# A fitted model's guesses for possibly hypothetical materials

1. orthorhombic Zr3BaO (zirconium barium oxide) (Cmcm, orthorhombic): ML-r²SCAN spectral reflectance R(λ) at 450 nm 51.3 %
2. La3GaSi3Pt2 (P63/mmc): ML-r²SCAN spectral reflectance R(λ) at 450 nm 42.5 %
3. tetragonal YNiIr2 intermetallic (P4/mmm, tetragonal): ML-r²SCAN spectral reflectance R(λ) at 450 nm 56.8 %
4. tetragonal SrAuBN (P4/nmm, tetragonal): ML-r²SCAN spectral reflectance R(λ) at 450 nm 24.3 %